ML estimates for materials that may not exist:

Crystal	Space group	Functional	Result
Co2FeIn	Fm-3m	ML-r2SCAN	average linear thermal expansivity at T = 300 K 13 ×10⁻⁶ K⁻¹
ScCrS₂	R3̄m	ML-r²SCAN, quasi-harmonic to first order	r²SCAN orientation-averaged coefficient of linear thermal expansion at 300 K 14 ×10⁻⁶ K⁻¹
Ta₃Si	Pnma	ML-r²SCAN, quasi-harmonic to first order	r²SCAN orientation-averaged coefficient of linear thermal expansion at 300 K 6 ×10⁻⁶ K⁻¹
GaSr₄P	Cmmm	ML-r²SCAN, quasi-harmonic to first order	r²SCAN orientation-averaged coefficient of linear thermal expansion at 300 K 16 ×10⁻⁶ K⁻¹
Y₃Ca₃Ge₄	Amm2	ML-r²SCAN, quasi-harmonic to first order	r²SCAN orientation-averaged coefficient of linear thermal expansion at 300 K 13 ×10⁻⁶ K⁻¹
GaCrVAl	F4̄3m	ML-r²SCAN, quasi-harmonic to first order	r²SCAN orientation-averaged coefficient of linear thermal expansion at 300 K 14 ×10⁻⁶ K⁻¹
Cu₃Al₁₀Sc₂Zr₃	P1	ML-r²SCAN, quasi-harmonic to first order	r²SCAN orientation-averaged coefficient of linear thermal expansion at 300 K 11 ×10⁻⁶ K⁻¹
tetragonal Ni₂BaP₄	-	ML-r2SCAN	average linear thermal expansivity at T = 300 K 11 ×10⁻⁶ K⁻¹
BeAl3Mo9N17	Cc	ML-r2SCAN	average linear thermal expansivity at T = 300 K 4 ×10⁻⁶ K⁻¹
Sm₂ZnO₄	P2/m	ML-r²SCAN, quasi-harmonic to first order	r²SCAN orientation-averaged coefficient of linear thermal expansion at 300 K 9 ×10⁻⁶ K⁻¹
WCaLi₄O₇	P2/m	ML-r²SCAN+U	average linear thermal expansivity at T = 300 K 20 ×10⁻⁶ K⁻¹
LaAsP₄	P2₁/m	ML-r²SCAN+rVV10, quasi-harmonic to first order	r²SCAN orientation-averaged coefficient of linear thermal expansion at 300 K 8 ×10⁻⁶ K⁻¹
YbCu₃P₃Ir₂	R3m	ML-r2SCAN	average linear thermal expansivity at T = 300 K 12 ×10⁻⁶ K⁻¹
CaTi₃N	Pm3̄m	ML-r2SCAN	average linear thermal expansivity at T = 300 K 7 ×10⁻⁶ K⁻¹
Sn₂MgSb₂	P1	ML-r²SCAN+rVV10, quasi-harmonic to first order	r²SCAN orientation-averaged coefficient of linear thermal expansion at 300 K 9 ×10⁻⁶ K⁻¹
NiCr₃N	R3̄	ML-r2SCAN	average linear thermal expansivity at T = 300 K 10 ×10⁻⁶ K⁻¹
Ga₃Ti₂SrO₉	Cmc2₁	ML-r2SCAN	average linear thermal expansivity at T = 300 K 7 ×10⁻⁶ K⁻¹
Bi₃U₄	I4̄3d	ML-r²SCAN, quasi-harmonic to first order	r²SCAN orientation-averaged coefficient of linear thermal expansion at 300 K 13 ×10⁻⁶ K⁻¹
CoTa₃	Pm3̄n	ML-r²SCAN, quasi-harmonic to first order	r²SCAN orientation-averaged coefficient of linear thermal expansion at 300 K 6 ×10⁻⁶ K⁻¹
PbZrSr₅Ba₂O₁₀	Fm3̄m	ML-r²SCAN, quasi-harmonic to first order	r²SCAN orientation-averaged coefficient of linear thermal expansion at 300 K 12 ×10⁻⁶ K⁻¹
ordered K₀.₂₅Na₀.₇₅Sc₄N₅	P3m1	ML-r²SCAN, quasi-harmonic to first order	r²SCAN orientation-averaged coefficient of linear thermal expansion at 300 K 10 ×10⁻⁶ K⁻¹
ordered Ga₀.₈₇₅Al₀.₁₂₅P	P2/c	ML-r²SCAN, quasi-harmonic to first order	r²SCAN orientation-averaged coefficient of linear thermal expansion at 300 K 5 ×10⁻⁶ K⁻¹
Gd₃Si₄	R3̄	ML-r²SCAN, quasi-harmonic to first order	r²SCAN orientation-averaged coefficient of linear thermal expansion at 300 K 11 ×10⁻⁶ K⁻¹
Tl₂Ac₂Se₃O₄	Amm2	ML-r2SCAN	average linear thermal expansivity at T = 300 K 14 ×10⁻⁶ K⁻¹
SnCuNbLa₅	I4mm	ML-r²SCAN, quasi-harmonic to first order	r²SCAN orientation-averaged coefficient of linear thermal expansion at 300 K 11 ×10⁻⁶ K⁻¹
spinel Co₂MgO₄	-	ML-r²SCAN, quasi-harmonic to first order	r²SCAN orientation-averaged coefficient of linear thermal expansion at 300 K 5 ×10⁻⁶ K⁻¹
Au₃RhMg₂	Pm	ML-r²SCAN, quasi-harmonic to first order	r²SCAN orientation-averaged coefficient of linear thermal expansion at 300 K 15 ×10⁻⁶ K⁻¹
Ga₂InLaS₆	P3₁	ML-r²SCAN, quasi-harmonic to first order	r²SCAN orientation-averaged coefficient of linear thermal expansion at 300 K 9 ×10⁻⁶ K⁻¹
Al₂RuSi	P6₃/mmc	ML-r²SCAN, quasi-harmonic to first order	r²SCAN orientation-averaged coefficient of linear thermal expansion at 300 K 9 ×10⁻⁶ K⁻¹
ZnCu₄	I4/m	ML-r²SCAN, quasi-harmonic to first order	r²SCAN orientation-averaged coefficient of linear thermal expansion at 300 K 16 ×10⁻⁶ K⁻¹
As₄TlS₂	Cmcm	ML-r²SCAN, quasi-harmonic to first order	r²SCAN orientation-averaged coefficient of linear thermal expansion at 300 K 21 ×10⁻⁶ K⁻¹
ordered RbCd₀.₅Zn₀.₅P	Ibca	ML-r²SCAN+rVV10, quasi-harmonic to first order	r²SCAN orientation-averaged coefficient of linear thermal expansion at 300 K 21 ×10⁻⁶ K⁻¹